Machine-learning estimates, not calculations

{"formula": "cubic PbSe(111)/trigonal CaZn2As2(0001) junction", "xc": "ML-estimated r2SCAN+rVV10", "work of separation [J/m²]": 0.52}
{"formula": "CsCl-type NdCd(111)/cubic HfO2(111) junction", "xc": "ML-estimated r2SCAN+rVV10", "remark": "this method failed a lab check: work of separation", "work of separation [J/m²]": 1.27}
{"formula": "rhombohedral LaCuO2(01-12)/tetragonal PbClF(001) junction", "xc": "ML-estimated r2SCAN+rVV10", "work of separation [J/m²]": 0.44}
{"formula": "P63/mcm Hf5Ge3(10-10) on Pna21 CdP2(100)", "xc": "ML-estimated r2SCAN+rVV10", "remark": "this method failed a lab check: work of separation", "work of separation [J/m²]": 2.03}
{"formula": "Pm-3m SrTl(110) on P4/nmm PbBrF(001)", "xc": "ML-estimated r2SCAN+rVV10", "remark": "this method failed a lab check: work of separation", "work of separation [J/m²]": 0.75}
{"formula": "cubic TiRu(100)/hexagonal AuSn(0001) junction", "xc": "ML-estimated r2SCAN+rVV10", "work of separation [J/m²]": 3.56}
{"formula": "cubic Cu3Au(111)/orthorhombic BaSi2O5(100) junction", "xc": "ML-estimated r2SCAN+rVV10", "remark": "this method failed a lab check: work of separation", "work of separation [J/m²]": 0.37}
{"formula": "tetragonal NbTe4(110)/hexagonal Ru(10-10) junction", "xc": "ML-estimated r2SCAN+rVV10", "work of separation [J/m²]": 2.45}
{"formula": "tetragonal RbN3(001)/tetragonal Ba2ZnN2(001) junction", "xc": "ML-estimated r2SCAN+rVV10", "work of separation [J/m²]": 0.51}
{"formula": "tetragonal TiGa3(112)/hcp Lu(10-10) junction", "xc": "ML-estimated r2SCAN+rVV10", "work of separation [J/m²]": 2.91}
{"formula": "tetragonal CuGaSe2(110)/tetragonal Na3PaF8(110) junction", "xc": "ML-estimated r2SCAN+rVV10", "work of separation [J/m²]": 0.36}
{"formula": "monoclinic CuAl(001)/cubic PbSe(100) junction", "xc": "ML-estimated r2SCAN+rVV10", "remark": "this method failed a lab check: work of separation", "work of separation [J/m²]": 1.25}